Neural-network predictions:

[ML-r2SCAN+U and HSE06] Li3CoMnGaMo2O8 in P2: static permittivity = 16
[an ML model of the study of adsorption in HSE06+D4 (starting from r2SCAN's structures)] (110) BeSiAs2 surface in I-42d: adsorption energy of O by HSE06+D4 = 0.0 eV
[ML-r2SCAN meta-GGA] Ti12Tl5C8 in R3m (remark: without LO-TO splitting): top optical phonon = 677 cm⁻¹
[ML-r2SCAN meta-GGA] (20-1) SrZnIr surface in C2/m: adsorption energy of Cl by r2SCAN = -2.7 eV
[ML-r2SCAN+rVV10 with HSE06 band edges] copper (001) bonded to zirconia (−111) (baddeleyite structure): electron barrier = 1.4 eV
[ML-r2SCAN meta-GGA] crystalline W3Mg on amorphous Al2O3 (remark: a learned potential made the glass): unrelaxed work of separation = 2.8 J/m²
[ML-r2SCAN meta-GGA] YGd15O24 in Pm: mean electron mass = 0.7 electron masses
[ML-r2SCAN with HSE06 band edges] LaAlZn2O5 in P1, fluorine replacing oxygen (remark: further charges may be stable): transition level above valence band (+1/0) = 4.0 eV